Formula & Symmetry & System & Method & Remark & Result \\
\hline
crystalline CrMo on amorphous HfO2 & - & - & ML-r²SCAN & a learned potential made the glass; this method failed a lab check & effective gate work function φ_m,eff 3.96 eV \\
Pu1 S1 Se1 & No. 62 & - & ML-r²SCAN & - & modulus of rigidity 38.4 GPa \\
As1 Rh4 Si3 & No. 6 & - & ML-r²SCAN & - & ω_p 3.47 eV \\
intermetallic Ti36Zn14Fe3Sn7 & No. 139 & - & ML-r²SCAN & - & ω_p 1.50 eV \\
glassy Hf–Ge–S (13 at.% Hf, 35 at.% Ge and 52 at.% S) & - & - & ML-r²SCAN with HSE06's shift & a learned potential made the glass; this method failed a lab check & estimated Tauc gap energy E_T 1.37 eV \\
glassy Mg–Ge–Si (11 at.% Mg, 9 at.% Ge and 80 at.% Si) & - & - & ML-r²SCAN & a learned potential made the glass; the modulus is about 15% above a fully relaxed glass's & modulus of elasticity in tension 94 GPa \\
aluminum ruthenium carbide (Al2Ru5C4) & No. 55 & point defect v_C (q = 0), C-rich & ML-r²SCAN & - & defect formation enthalpy ΔH_f -0.10 eV \\
rubidium bismuth oxide (Rb4Bi2O5) & No. 2 & - & ML-r²SCAN & - & electronic contribution to the dielectric constant from r2SCAN 3.26 \\
bismuth technetium selenide (BiTcSe5) & No. 2 & - & ML-r²SCAN+rVV10 & without LO-TO splitting & maximum zone-center phonon frequency (no LO-TO splitting) 294 cm-1 \\
Br4 N1 Sc4 Te1 (100) surface & No. 108 & - & ML-r²SCAN & - & surface energy per unit area 0.14 J/m2 \\
ScRu on top of InP (001) & - & - & ML-r²SCAN & - & interfacial energy σ -0.88 J/m2 \\
film of rhombohedral IrF3 (10-14) on trigonal SnSe2 (0001) & - & - & ML-r²SCAN+rVV10 with HSE06 band edges & - & VBO (IrF3 − SnSe2) 0.19 eV \\